Machine-learning estimates for possibly hypothetical materials (not simulated directly).

1L SnO in contact with Al(111) was studied in ML-r2SCAN+rVV10 with HSE06 band edges (remark: this method failed a lab check), where its electron barrier equals 1.57 eV. 1L PtS$_2$ in contact with Ta$_2$Se was studied in ML-r2SCAN+rVV10 with HSE06 band edges (remark: this method failed a lab check), where its electron barrier equals 0.45 eV. Within ML-r2SCAN+rVV10 with HSE06 band edges, 1L arsenene in contact with Cu(110) (remark: this method failed a lab check) is found to have an electron barrier of 0.64 eV. monolayer BiOCl on Rh(111) was studied in ML-r2SCAN+rVV10 with HSE06 band edges (remark: this method failed a lab check), where its electron barrier equals -0.11 eV. 1L α-In$_2$Se$_3$ (octahedral In down) in contact with TiN(100) was studied in ML-r2SCAN+rVV10 with HSE06 band edges (remark: this method failed a lab check), where its electron barrier equals -0.55 eV. monolayer SnS on TiSe2 was studied in ML-r2SCAN+rVV10 with HSE06 band edges (remark: this method failed a lab check), where its electron barrier equals 1.88 eV. monolayer MoS2 on TiSe2 was studied in ML-r2SCAN+rVV10 with HSE06 band edges (remark: this method failed a lab check), where its electron barrier equals 1.24 eV. 1L SnSe in contact with 1T-TaS$_2$ was studied in ML-r2SCAN+rVV10 with HSE06 band edges (remark: this method failed a lab check), where its electron barrier equals 1.49 eV. Within ML-r2SCAN+rVV10 with HSE06 band edges, monolayer MoSi2N4 on TiC(100) (remark: this method failed a lab check) is found to have an electron barrier of 0.77 eV. Within ML-r2SCAN+rVV10 with HSE06 band edges, 1L α-In$_2$Se$_3$ (octahedral In down) in contact with Al(100) (remark: this method failed a lab check) is found to have an electron barrier of -0.01 eV. Within ML-r2SCAN+rVV10 with HSE06 band edges, 1L SnS$_2$ in contact with TaS$_2$ (remark: this method failed a lab check) is found to have an electron barrier of 1.11 eV. Within ML-r2SCAN+rVV10 with HSE06 band edges, 1L PdSe$_2$ in contact with Pd(100) (remark: this method failed a lab check) is found to have an electron barrier of 0.98 eV.